Estimates, from a fitted model

# ML-estimated E_g [eV]; ML-estimated Debye temperature [K]; ML-estimated static dielectric constant; ML-estimated thermal conductivity [W/mK]
B0.97Ga0.03As | 1.8 640 9.6 448
Ag₀.₀₄₅Cu₀.₁₃₅HfSe₂ | 0.9 210 20.5 1.23
AgAuO₄ (P2₁/m, #11) | 1.3 250 9.8 7.7
Cs₂Ge₃S₈Yb₂ | 2.1 200 10.7 1.08
ZnIn₂S₃.₄Te₀.₆ | 2.4 230 9.9 2.02
SrMg₀.₉Mn₀.₁ZnAs₂ | 1.1 290 17.1 2.08
AsRb₃S₁₁V₂ | 1.7 200 8.4 0.93
Cu₄Sn₂.₈Ge₄.₂S₁₆ | 1.4 280 12.2 1.35
In0.53Ga0.37Al0.1Sb0.06As0.94 | 0.9 280 14.3 4.22
LiAg3TaS4 | 2.6 180 6.1 0.88
Se₁.₃WO₀.₇ | 1.4 230 14.1 14.1
NdHf2ZnP3O10 | 5.1 410 9.8 2.47
Cs₃Al₀.₈Ga₀.₂P₂ | 1.5 140 11.1 0.67
Ba₀.₉₂Eu₀.₀₈ZnSO | 2.7 280 14.1 1.60
AlS₉SbY₄ (Aea2, #41) | 2.2 300 17.9 0.91
BaHo2HfSiS8 | 2.5 270 16.2 0.70
Al0.3In0.7As | 1.1 270 13.1 6.6
AgCuHgS₄Si | 1.9 240 12.0 0.60
AgAsCdO₃ | 2.7 240 11.5 1.07
Al4.9Ga0.1C3N | 2.2 780 15.6 11.5
La4AlSnBiS10 | 2.0 260 22.5 0.77
Ga₂Li₂Se₆Sn | 2.3 220 9.4 1.95
Al₃B₄LaO₁₂ | 7.3 660 10.3 6.6
Zn0.81Cd0.19Te | 2.1 210 10.1 3.39